Estimates for ideal, clean interfaces

P6/mmm TiB2(0001) on P63/mmc ZrNi3(10-10) was studied in surrogate r²SCAN+rVV10, where its interface separation energy equals 5.48 J m⁻².